| Compound | Symmetry | Theory | Remark | Highest-frequency Γ mode without LO–TO splitting [cm^-1] |
|---|---|---|---|---|
| TeSe | P4_2/mmc | ML-r²SCAN | without LO-TO splitting | 182 |
| TiTaFeCoAs2 | Pmn2_1 | ML-r²SCAN | without LO-TO splitting | 329 |
| Pb5Ir3O14 | P4/m | ML-r²SCAN | without LO-TO splitting | 699 |
| SnMgGe | Pnma | ML-r²SCAN | without LO-TO splitting | 258 |
| Bi2O2(SO3) | Pc | ML-r²SCAN | without LO-TO splitting | 1017 |
| ZrSc2TiTl2O10 | P3 | ML-r²SCAN | without LO-TO splitting | 716 |
| Mn3V2Co4Sb2O22 | P1 | ML-r²SCAN+U | without LO-TO splitting | 842 |
| Mg6Se5S | P31m | ML-r²SCAN | without LO-TO splitting | 340 |
| Sr3Sc2O6 | R-3c | ML-r²SCAN+rVV10 | without LO-TO splitting | 652 |
| Ba3La4O9 | R3 | ML-r²SCAN | without LO-TO splitting | 579 |
| Ca8P5Cl | I-4 | ML-r²SCAN | without LO-TO splitting | 299 |
| Li2CeYBr2F6 | Pc | ML-r²SCAN+U | without LO-TO splitting | 496 |
| Mn3V3Te3O17 | P4_122 | ML-r²SCAN+U | without LO-TO splitting | 897 |
| Sc3V3Ir2O12 | P1 | ML-r²SCAN | without LO-TO splitting | 684 |
| Rb3SbS3 | R3c | ML-r²SCAN | without LO-TO splitting | 331 |
| Mg4Zn6Ge5Te8Se12 | C2 | ML-r²SCAN | without LO-TO splitting | 301 |